These calculated values have been blurred a little, so none is exact

We ran approximate HSE06 on a missing gallium atom beside substitutional zinc on the gallium sublattice in wurtzite GaN (remark: Zn_Ga–v_Ga can rearrange into a lower defect) and found that its transition level above valence band (-2/-3) is 2.35 eV.
When C on O's site next to Mg on Al's site in corundum (Al2O3) is calculated with approximate HSE06 (remark: the host may rearrange around C_O–Mg_Al(+3)), the energy of the +3/+2 transition above the valence band top is 1.01 eV.
When the C_O-Zr_Hf complex in HfO2 (space group Pca21) is calculated with approximate HSE06 (remark: the host may rearrange around C_O–Zr_Hf(+4); C_O–Zr_Hf(+4) may not be converged), the position of the +4/+3 level above the VBM is 2.72 eV.
We ran approximate HSE06 on substitutional Ti on the Hf sublattice beside C on the O site in HfZrO4 (space group Pc) (an ordered alloy) and found that its transition level for +2/-2 relative to the VBM is 3.27 eV.